Rough figures, taken from calculations and perturbed at random.

The approximate DFT (r2SCAN) prediction for the migration barrier for 3D percolation of vacancy-assisted diffusion of substitutional Pt on Ir sites in Ir is about 2.46 eV.
When Ga migration by the interstitial mechanism in LiTaO3 (R3c, rhombohedral, charge +3) is treated with approximate hybrid DFT (HSE06), the energy barrier for migration within the (0 0 1) plane is about 2.6 eV.
The migration barrier for 3D percolation obtained with approximate DFT (r2SCAN) for Zr hopping between interstitial positions in CdTe (charge state +2, unpaired electrons: 2) (remark: The search reached its limit of time before it had tried every likely hop, so a lower path is likelier than usual; If the spin changes on the way, to 0 unpaired electrons, the barrier in r2SCAN could be as low as 0.86 eV) is 1.2 eV.
For vacancy-assisted diffusion of substitutional Nb on Ge sites in rutile GeO₂ (charge state -3), the migration barrier height along [0 0 1] expected from approximate hybrid DFT (HSE06) is 3.91 eV.
In this work, the migration barrier height along [0 0 1] for Pd migration by the interstitial mechanism in SiO2 (P3221, α-quartz, charge 0) at the approximate hybrid DFT (HSE06) level is about 0.6 eV.
Going by approximate hybrid DFT (HSE06), the energy barrier for migration within the (0 0 1) plane for vacancy-assisted diffusion of substitutional Y on Al sites in AlN (charge state -3) should be about 2.75 eV.
The approximate DFT (r2SCAN) functional places the energy barrier for migration within the (0 0 1) plane for Y migration by the vacancy mechanism in ZrO2 (P42/nmc, tetragonal, on Zr's site, paired with a vacancy of Zr, charge -5) (remark: r2SCAN's barrier changed by -0.88 eV from the smaller supercell to the larger, so it may not be converged in the cell's size; The guest and the vacancy have formal charges of one sign, so they may repel, and be kept together only by the definition; With this defect the whole of the smaller supercell can distort from the tetragonal structure, and fall in r2SCAN by 0.9 eV; The lowest form's or the saddle's largest moves, in the smaller cell and then in HSE06, add up to over 0.8 Å, so HSE06's value is less sure) at about 2.84 eV.
When Ge hopping between interstitial positions in anatase TiO₂ (charge state +4) is treated with approximate DFT (r2SCAN), the migration barrier for 3D percolation is about 1.4 eV.
Method: approximate hybrid DFT (HSE06); property: migration barrier for 3D percolation; structure: Cl migration by the vacancy mechanism in Y3Al5O12 (Ia-3d, garnet, on O's site, paired with a vacancy of O, charge +1) (remark: At the highest saddle the closed shell isn't the lowest electronic state); value: 3.88 eV.
Method: approximate DFT (r2SCAN); property: migration barrier for 3D percolation; structure: He hopping between interstitial positions in rock-salt ZrN; value: 1.0 eV.
Note on Ag hopping between interstitial positions in orthorhombic Si₂N₂O (charge state 0, unpaired electrons: 1): migration barrier height along [0 0 1] with approximate DFT (r2SCAN) is 0.92 eV.
At the approximate DFT (r2SCAN) level, the migration barrier for 3D percolation for vanadium hopping between interstitial positions in ZnO (charge state +3, unpaired electrons: 2) (remark: In r2SCAN a form with the displaced host atom further from the guest, or the host further rearranged, lies up to 0.3 eV below the lowest compact form) is about 1.02 eV.
The value we adopt for the approximate DFT (r2SCAN) migration barrier for 3D percolation of Ta hopping between interstitial positions in ZnSe (charge state +2, unpaired electrons: 3) (remark: If the spin changes on the way, to 1 unpaired electrons, the barrier in r2SCAN could be as low as 1.30 eV) is 1.5 eV.
Q: What is the approximate hybrid DFT (HSE06) energy barrier for migration within the (0 0 1) plane for Fe hopping between interstitial positions in tetragonal SnO (charge state +1, unpaired electrons: 3)? A: 0.04 eV.
The entry for C migration by the vacancy mechanism in BN (F-43m, zinc-blende, on N's site, paired with a vacancy of N, charge 0) records the approximate hybrid DFT (HSE06) migration barrier for 3D percolation as 7.27 eV.
What does approximate DFT (r2SCAN) give for the migration barrier height along [1 1̄ 1̄] of S hopping between interstitial positions in rhombohedral LiTaO₃ (charge state -2) (remark: In r2SCAN a form with the displaced host atom further from the guest, or the host further rearranged, lies up to 0.3 eV below the lowest compact form; The lowest form's or the saddle's largest moves, in the smaller cell and then in HSE06, add up to over 0.8 Å, so HSE06's value is less sure)? 0.81 eV.
We consider N migration by the vacancy mechanism in GaAs (F-43m, zinc-blende, on As's site, paired with a vacancy of As, charge -1) (remark: The lowest form's or the saddle's largest moves, in the smaller cell and then in HSE06, add up to over 0.8 Å, so HSE06's value is less sure), for which the approximate DFT (r2SCAN) migration barrier for 3D percolation is about 1.99 eV.
